crystal  symmetry  theory  static dielectric constant κ
TiVF6  R-3  ML-r2SCAN+U and HSE06  8.1
ZrCoKS$_{3}$  P2$_{1}$/m, No. 11  ML-r2SCAN+rVV10 and HSE06  14.3
Ba3Na3Ag3Sb2P6  P-1  ML-r²SCAN  19.4
BaCaFe2O5  P4/mmm  ML-r2SCAN+U, with HSE06's ε∞  22.2
WTiCrO$_{6}$  P4$_{2}$nm, No. 102  ML-r2SCAN+U and HSE06  39.5
Li$_{2}$BiCO$_{7}$P  P2$_{1}$, No. 4  ML-r2SCAN+U, with HSE06's ε∞  12.1
FeTeO$_{4}$  Pna2$_{1}$, No. 33  ML-r2SCANh  14.4
Fe$_{4}$Ba$_{4}$TeSe$_{7}$  P-42m, No. 111  ML-r2SCAN and PBEsol+U  17.3